ML-r2SCAN+U gives HfCu6O8 in No. 225 an effective mass of a hole (m*h) of 1.68 m_0. ML-DFT (r2SCAN) gives Ba2GeO4 (barium orthogermanate) in No. 61 an effective mass of a hole (m*h) of 9.3 m_0. ML-r2SCAN+rVV10 predicts that TlMgIrCl6 in P-31c has an effective mass of a hole (m*h) of 2.50 m_0. ML-DFT (r2SCAN) predicts that W2BiS4Cl3 in No. 149 has an effective mass of a hole (m*h) of 1.18 m_0.